Estimated by a model fitted to DFT

[ML-estimated HSE06] β-Ga2O3, Mo_Ga-Ga_i pair: stabilization energy of the pair in Mo_Ga(0) + Ga_i(+1) + 2 e⁻ → Mo_Ga–Ga_i(-1) = 0.8 eV
[surrogate HSE06] Hf0.5Zr0.5O2 in hafnia's polar orthorhombic form, with Hf and Zr in alternate (001) planes, Cd in place of one Hf atom paired with Ge replacing a Zr atom: binding energy for Cd_Hf(-1) + Ge_Zr(0) → Cd_Hf–Ge_Zr(-1) = 0.4 eV
[ML-predicted HSE06] GaSb (space group F-43m), migration of interstitial Br, zinc-blende, charge -1: energy barrier for diffusion (excluding formation) = 1.03 eV
[ML-HSE06] zinc-blende SiGe (space group F-43m), nearest-neighbor pair of a Br_Ge substitution and Ag replacing a Si atom, an ordered alloy: fixed-charge binding energy for Ag_Si(-2) + Br_Ge(+1) → Ag_Si–Br_Ge(-1) = 1.91 eV